Machine-learning estimates, not calculations

{"compound": "P-3m1 PdTe2(0001) on F-43m AlAs(111)A", "method": "ML-predicted r2SCAN+rVV10", "remark": "this method failed a lab check: work of separation", "work of separation [J/m²]": 0.72}
{"compound": "film of TiB₂(10-12) on CdSnAs₂(100)", "method": "ML-predicted r2SCAN+rVV10", "remark": "this method failed a lab check: work of separation", "work of separation [J/m²]": 2.09}
{"compound": "film of Co₂AlSi₂(0001) on NaYS₂(0001)", "method": "ML-predicted r2SCAN+rVV10", "remark": "this method failed a lab check: work of separation", "work of separation [J/m²]": 0.55}
{"compound": "film of Ag(100) on LaOS(201)", "method": "ML-predicted r2SCAN+rVV10", "remark": "this method failed a lab check: work of separation", "work of separation [J/m²]": 0.79}
{"compound": "P-421c Pd4S(001) on Cmcm TiSi2(010)", "method": "ML-predicted r2SCAN+rVV10", "work of separation [J/m²]": 4.53}
{"compound": "film of LiOH(001) on Ba₂ZnSb₂(010)", "method": "ML-predicted r2SCAN+rVV10", "work of separation [J/m²]": 0.55}
{"compound": "film of TeO₃(01-12) on AgYTe₂(001)", "method": "ML-predicted r2SCAN+rVV10", "work of separation [J/m²]": 2.14}
{"compound": "film of TiB₂(10-11) on ZnO(0001)A", "method": "ML-predicted r2SCAN+rVV10", "remark": "this method failed a lab check: work of separation", "work of separation [J/m²]": 2.55}
{"compound": "film of Ru₂B₃(10-10) on LaMg₂(110)", "method": "ML-predicted r2SCAN+rVV10", "work of separation [J/m²]": 3.12}
{"compound": "P-6m2 MoP(10-10) on C2/m Ta2Te3(20-1)", "method": "ML-predicted r2SCAN+rVV10", "work of separation [J/m²]": 0.46}
{"compound": "film of rhombohedral LaAlO₃(10-14) on LuNiSb(110)", "method": "ML-predicted r2SCAN+rVV10", "work of separation [J/m²]": 1.23}
{"compound": "film of RbDyO₂(10-14) on SrS(100)", "method": "ML-predicted r2SCAN+rVV10", "work of separation [J/m²]": 0.47}
{"compound": "film of Ti₂C(100) on TiNiSn(110)", "method": "ML-predicted r2SCAN+rVV10", "remark": "this method failed a lab check: work of separation", "work of separation [J/m²]": 3.53}
{"compound": "film of NbSb₂(20-1) on Pb(111)", "method": "ML-predicted r2SCAN+rVV10", "work of separation [J/m²]": 1.05}
{"compound": "RuAl(110) on a B-terminated W₂B(001) substrate", "method": "ML-predicted r2SCAN+rVV10", "remark": "this method has passed no lab check, and failed one on pairs that react", "work of separation [J/m²]": 4.36}
{"compound": "film of NaBr(100) on PbF₄(001)", "method": "ML-predicted r2SCAN+rVV10", "work of separation [J/m²]": 0.45}
{"compound": "film of Cd(10-11) on NbP(101)", "method": "ML-predicted r2SCAN+rVV10", "work of separation [J/m²]": 1.88}
{"compound": "film of BaAg₅(0001) on SiO₂(101) [I-42d]", "method": "ML-predicted r2SCAN+rVV10", "remark": "this method failed a lab check: work of separation", "work of separation [J/m²]": 2.02}
{"compound": "P63/mmc V2AlC(0001) on Pmmn TaNi3(100)", "method": "ML-predicted r2SCAN+rVV10", "work of separation [J/m²]": 5.19}
{"compound": "Pb(111) on a WO₂(100) substrate", "method": "ML-predicted r2SCAN+rVV10", "remark": "this method has passed no lab check, and failed one on pairs that react", "work of separation [J/m²]": 0.8}
{"compound": "P41212 Ti5Si4(001) on P4/mmm FePd(001)", "method": "ML-predicted r2SCAN+rVV10", "work of separation [J/m²]": 4.55}
{"compound": "film of cubic GeTe(100) on RbDyS₂(0001)", "method": "ML-predicted r2SCAN+rVV10", "work of separation [J/m²]": 0.24}
{"compound": "film of Ta₂N(0001) on Sc₃InN(110)", "method": "ML-predicted r2SCAN+rVV10", "work of separation [J/m²]": 3.24}
{"compound": "film of WC(10-11) on Cu₃Sn(021)", "method": "ML-predicted r2SCAN+rVV10", "work of separation [J/m²]": 2.98}